Compound; Space group; Functional; Remark; Result
tetragonal WO3(001) grown on cubic CaS(100); -; ML-r2SCAN+rVV10 with HSE06 band edges; -; hole barrier from WO3 into CaS -2.03 eV
amorphous SiO2/HfO2 with a mixed-oxide dipole layer (75% Ti, 25% Nb); -; ML-r2SCAN; "a learned potential made the glass; this method failed a lab check; the HfO2 is largely crystalline"; ΔVth -0.121 V
orthorhombic GeS(100) grown on cubic K2Te(110); -; ML-r2SCAN+rVV10 with HSE06 band edges; -; hole barrier from GeS into K2Te 0.41 eV
Fe3Zr on amorphous HfO2; -; ML-r2SCAN; "a learned potential made the glass; this method failed a lab check"; effective work function 3.72 eV
amorphous Si–Te–S (9 at.% Si, 64 at.% Te and 27 at.% S); -; ML-r2SCAN+rVV10; a learned potential made the glass; formation energy per atom -0.05 eV atom⁻¹
amorphous Si72Y28 oxide; -; an ML model of a learned potential; -; specific mass 3.02 g cm⁻³
amorphous Ni–Co–B (54 at.% Ni, 26 at.% Co and 20 at.% B); -; ML-r2SCAN; a learned potential made the glass; formation energy per atom -0.01 eV atom⁻¹
KCo2Al9; P6/mmm, #191; ML-r2SCAN, quasi-harmonic to first order; -; r²SCAN orientation-averaged coefficient of linear thermal expansion at room temperature 11.2 10⁻⁶/K